According to ML-r2SCAN+rVV10, Pm-3m NdCd(110) on P31c Si3N4(10-10) has a smallest cross-interface atomic separation of 2.3 angstrom.
According to ML-r2SCAN+rVV10, Im-3m Fe(111) on I41/amd MoB(001) has a smallest cross-interface atomic separation of 2.0 angstrom.
According to ML-r2SCAN+rVV10, Fm-3m NiSi2(110) on I-42d CuGaSe2(110) has a smallest cross-interface atomic separation of 2.3 angstrom.
At the ML-r2SCAN+rVV10 level, Fm-3m aluminum(111)/C2/m niobium diarsenide (20-1) shows a smallest cross-interface atomic separation of 2.5 angstrom.
According to ML-r2SCAN+rVV10, Pnma nickel monosilicide (001)/Pnma rubidium tetrachlorozincate (001), lattice match 2 has a smallest cross-interface atomic separation of 2.3 angstrom.
At the ML-r2SCAN+rVV10 level, Pnma PtGe(011) on P4/nmm LaOBr(001) shows a smallest cross-interface atomic separation of 3.0 angstrom.
At the ML-r2SCAN+rVV10 level, C2/m Al2O3(100) on Pm-3m PrCd(111) shows a smallest cross-interface atomic separation of 2.5 angstrom.
At the ML-r2SCAN+rVV10 level, Fm-3m NaBr(100) on P3121 AlAsO4(10-12), fit 4 shows a smallest cross-interface atomic separation of 2.2 angstrom.